Estimates, from a fitted model

Columns: ML-estimated volume per atom [Å³]; ML-estimated thermal conductivity κ [W m⁻¹ K⁻¹]; ML-estimated formation energy [eV/atom]; ML-estimated compression modulus [GPa]
RbI3Ni: 35.3, 0.67, -0.86, 16
BaMg3O6: 12.00, 2.79, -2.49, 100
B₂OsC₄O₄F₁₂: 13.65, 1.95, -1.93, 12
Ca₂FeSeO₆: 11.79, 3.22, -2.21, 140
Cu3SnO: 13.77, 20.3, -0.39, 100
Al₂Mo₂O₇: 9.97, 7.7, -2.61, 210
Cd₂YS₆: 21.7, 1.71, -1.00, 69
CuV₂H₇Ge₂NO₆: 10.13, 2.20, -1.17, 49